Values estimated by a neural network for possibly hypothetical materials (not calculations).

When Ni₂PdAg [P4/nmm] is calculated with ML-DFT-r2SCAN, the abs(P(EF)) is 54.7 %.
When Sr2CuSb [Fm-3m] is calculated with ML-r2SCAN and r2SCAN+rVV10, the largest ωLO among the polar modes is 150 cm⁻¹.